Predictions of a model fitted to DFT for possibly hypothetical materials (not first-principles results):

According to ML-r2SCAN+rVV10, ThO2(110) on top of trigonal SiO2(10-10) (remark: this method failed a lab check) has a work of separation W_sep of 2.77 J/m2.

At the ML-r2SCAN+rVV10 level, RuGa2(010) on top of PtCoO2(0001) (remark: this method failed a lab check) shows a work of separation W_sep of 5.24 J/m2.

At the ML-r2SCAN+rVV10 level, Ag(111) on top of Lu2Si2O7(110) (remark: this method failed a lab check) shows a work of separation W_sep of 0.69 J/m2.

According to ML-r2SCAN+rVV10, MgGeP2(110) on top of TiRu(110) (remark: this method failed a lab check) has a work of separation W_sep of 3.04 J/m2.

According to ML-r2SCAN+rVV10, P4/mmm TiAlN2(001) [rock salt (100)] on Imm2 Cu2SnTe3(101) (remark: this method failed a lab check) has a work of separation W_sep of 1.43 J/m2.

At the ML-r2SCAN+rVV10 level, trigonal GeO2(10-10) on top of Au(111) (remark: this method failed a lab check) shows a work of separation W_sep of 1.56 J/m2.

According to ML-r2SCAN+rVV10, Bi2TeO6(010) on top of Ba2ZnSb2(011) (remark: this method failed a lab check) has a work of separation W_sep of 1.59 J/m2.

At the ML-r2SCAN+rVV10 level, P63/mmc Ti2AlN(0001) on I4mm BaSrTi2O6(110) [perovskite (100)] (remark: this method failed a lab check) shows a work of separation W_sep of 3.22 J/m2.

At the ML-r2SCAN+rVV10 level, K2PtS2(011) on top of Cu2MgSiS4(110) (remark: this method failed a lab check) shows a work of separation W_sep of 0.50 J/m2.

At the ML-r2SCAN+rVV10 level, Pmmn Ag3Sn(001) on P213 RuGe(100) (remark: this method failed a lab check) shows a work of separation W_sep of 2.18 J/m2.

According to ML-r2SCAN+rVV10, Bi2MoO6(110) on top of CaPtO3(110) (remark: this method failed a lab check) has a work of separation W_sep of 1.64 J/m2.

At the ML-r2SCAN+rVV10 level, AlP(110) on top of InS(100) (remark: this method failed a lab check) shows a work of separation W_sep of 0.72 J/m2.

According to ML-r2SCAN+rVV10, NbAs(001) on top of TiSi2(001) (Fddd) (remark: this method failed a lab check) has a work of separation W_sep of 4.27 J/m2.

According to ML-r2SCAN+rVV10, Fm-3m Pd(111) on I4/m Nb5Te4(110) (remark: this method failed a lab check) has a work of separation W_sep of 2.20 J/m2.

According to ML-r2SCAN+rVV10, RuO2(110) on top of hexagonal GaN(0001)A (remark: this method failed a lab check) has a work of separation W_sep of 2.51 J/m2.

According to ML-r2SCAN+rVV10, Pnma LaInO3(001) on Pnma CuSbS2(001) (remark: this method failed a lab check) has a work of separation W_sep of 0.88 J/m2.